Estimates for ideal, clean interfaces

surrogate r²SCAN+rVV10 run on orthorhombic NdGaO3(110) with a rhombohedral B13C2(0001) overlayer (remark: this method failed a lab check: work of separation) finished: work of separation (WoS) = 3.38 J m-2
surrogate r²SCAN+rVV10 run on I41md NbAs(001) on P21/m TaSe3(001) finished: work of separation (WoS) = 3.23 J m-2